According to ML-r²SCAN, C2H8N10O4 (P21/c) (at 300 K) has an isotopically pure lattice thermal conductivity of 1.90 W/(m K). According to ML-r²SCAN+U, Bi2YSbO6 (#13) (for T = 300 K) has an isotopically pure lattice thermal conductivity of 2.03 W/(m K). At the ML-r²SCAN level, potassium cuprate(III) (KCuO2) (#63) (for T = 300 K) shows an isotopically pure lattice thermal conductivity of 6.6 W/(m K). According to ML-r²SCAN, InTlZrSe3S (#4) has a mean lattice thermal conductivity with one isotope of each element at 300 K by the Boltzmann equation in r2SCAN of 0.59 W/(m K). At the ML-r²SCAN+rVV10 level, Ca2GeSe2S2 (#40) (temperature: 300) shows a mean lattice thermal conductivity with one isotope of each element at 300 K by the Boltzmann equation in r2SCAN of 0.93 W/(m K). According to ML-r²SCAN, the aluminum vanadium oxide Al3VO7 (#160) has a mean lattice thermal conductivity with one isotope of each element at 300 K by the Boltzmann equation in r2SCAN of 9.1 W/(m K). At the ML-r²SCAN+rVV10 level, SrCaAlInSe5 (P-1) (at 300 K) shows an isotopically pure lattice thermal conductivity of 0.91 W/(m K). At the ML-r²SCAN level, P2Cr4O9 (#160) (temperature: 300) shows a mean lattice thermal conductivity with one isotope of each element at 300 K by the Boltzmann equation in r2SCAN of 5.5 W/(m K).